Surrogate-model predictions

ML-predicted r2SCAN gives Sb migration by the interstitial mechanism in MoS2 (space group P63/mmc) (bulk 2H, charge +3) a migration barrier of 1.52 eV.

estimated HSE06 gives an interstitial B atom with an extra K atom between lattice sites as its nearest neighbour in h-BN (space group P63/mmc) (remark: shallow levels aren't counted) a transition level above valence band (+2/+1) of 2.33 eV.

ML-HSE06 predicts that substitutional rhenium on the carbon sublattice next to an extra, interstitial beryllium atom in cubic diamond (C) has a pair binding energy (Re_C(+1) + Be_i(+1) → Re_C–Be_i(+2)) of 0.34 eV.

ML-HSE06 gives substitutional C on the O sublattice paired with P on the Hf site in monoclinic HfO2 (remark: shallow levels aren't counted) a +5/+3 charge-state transition energy above the VBM of 2.21 eV.

surrogate HSE06 predicts that an extra, interstitial C atom beside Sn replacing a Ga atom in β-Ga2O3 (remark: shallow levels aren't counted) has a thermodynamic +3/+2 level above the valence band of 2.06 eV.

surrogate HSE06 predicts that a complex of Al on the Ge site and Be replacing a Ge atom in rutile GeO2 (remark: shallow levels aren't counted) has a ε(0/-1) − E_V of 0.69 eV.

ML-estimated HSE06 gives the Fe_Zn-Ta_In complex in InGaZnO4 (space group P2/m) (an ordered alloy) (remark: shallow levels aren't counted) a transition level above valence band (+3/+2) of 1.5 eV.

ML-predicted HSE06 gives a nearest-neighbor pair of a H interstitial and substitutional Ta on the In sublattice in zinc-blende InP a binding energy for Ta_In(+2) + H_i(+1) → Ta_In–H_i(+3) of -0.53 eV.

ML-estimated HSE06 predicts that P_int [-1] in germanium has a kinetic barrier to long-range diffusion of 0.69 eV.

ML-estimated HSE06 gives Ru atom at an interstitial site carrying total charge +2 in wurtzite ZnO a hopping barrier for long-range diffusion of 1.69 eV.

ML-predicted HSE06 gives a nearest-neighbor pair of Hf in place of one Al atom and Fe replacing an Al atom in wurtzite AlN a pair binding energy (Fe_Al(-1) + Hf_Al(+1) → Fe_Al–Hf_Al(0)) of 0.87 eV.

ML-predicted HSE06 predicts that F at a site normally held by Te and the O_Te substitutional defect side by side in cubic CdTe has a complex binding energy for total charge -1 of 0.37 eV.

surrogate HSE06 gives one C atom in place of a host As atom directly beside Hf on the Ga sublattice in zinc-blende GaAs a binding energy (positive if they attract) (C_As(-1) + Hf_Ga(+1) → C_As–Hf_Ga(0)) of 0.5 eV.

surrogate r2SCAN gives O-site Cl with an adjacent O vacancy [+1] in TiO2 (space group I41/amd) (anatase) a migration energy of 2.7 eV.

ML-estimated r2SCAN gives the +5 state of Nb on interstitial sites in Sc2O3 (space group Ia-3) (bixbyite) a diffusion barrier of 2.3 eV.

surrogate HSE06 gives substitutional W on the Hf site next to Zn occupying one Hf site in Hf0.5Zr0.5O2 in hafnia's polar orthorhombic form, with Hf and Zr in alternate (001) planes (remark: shallow levels aren't counted) a +2/+1 ionization level above the VBM of 0.76 eV.

surrogate HSE06 gives substitutional Ge on the Ga site next to the Br_N substitutional defect in wurtzite GaN (space group P63mc) a binding energy with the Fermi level at mid-gap of -1.26 eV.

estimated HSE06 gives Cl substituting for O and an interstitial Cl atom on neighbouring sites in tetragonal SrTiO3 a complex binding energy for total charge +2 of 0.02 eV.

surrogate HSE06 predicts that the P vacancy next to Mg substituting for Ga in zinc-blende GaP has a binding energy (positive if they attract) (Fermi level at mid-gap) of 0.99 eV.

ML-predicted HSE06 gives the 1NN complex of a single Hf atom replacing Sn with an interstitial F atom in rutile SnO2 (remark: shallow levels aren't counted) a ε(0/-1) above the valence band maximum of 1.1 eV.

ML-predicted HSE06 gives the nearest-neighbour pair of La occupying one Zr site and a single Cu interstitial in monoclinic ZrO2 a charge-neutral pair binding energy of 4.4 eV.

ML-predicted HSE06 gives one Cl atom in an interstitial position as a nearest neighbour of F on the O sublattice in wurtzite BeO (remark: shallow levels aren't counted) a thermodynamic charge transition level (+2/+1) from the valence band of 3.85 eV.

ML-estimated HSE06 gives Ta on La's site next to interstitial H in rhombohedral LaAlO3 (space group R-3c) a binding energy (positive if they attract) (Fermi level at the valence band's top) of 0.28 eV.

ML-predicted r2SCAN gives Mo(i) carrying total charge +4 in AlAs (zinc-blende) an activation energy for migration of 1.99 eV.